Estimates from a network trained on simulations for known or invented materials

ML-r²SCAN run on Co2Si contact on AlGaN2(10-10) finished: interface energy = 2.37 J/m²
ML-r²SCAN run on ScB2 on AlGaSb2(110) finished: interface energy = 1.21 J/m²
ML-r²SCAN run on Be5Au on AlGaAs2(110) finished: interface energy = 1.06 J/m²
ML-r²SCAN run on Cr3Si contact on Ga2AsSb(001) finished: interface energy = 2.00 J/m²
ML-r²SCAN run on ZrGe on GaN(000-1) finished: interface energy = 0.89 J/m²
ML-r²SCAN run on Nb5Sb4 contact on Cd2SeTe(001) finished: interface energy = 0.70 J/m²
ML-r²SCAN run on Mg contact on c-BN(110) finished: interface energy = 2.99 J/m²
ML-r²SCAN run on ScIr on CdTe(110) finished: interface energy = 0.46 J/m²
ML-r²SCAN run on YPt3 contact on InAlP2(001) finished: interface energy = 0.02 J/m²
ML-r²SCAN run on TiSi2 contact on AlP(110) finished: interface energy = 1.35 J/m²
ML-r²SCAN run on FeGe contact on BP(001) finished: interface energy = 1.70 J/m²
ML-r²SCAN run on PdCu3 contact on InAlAs2(001) finished: interface energy = 0.67 J/m²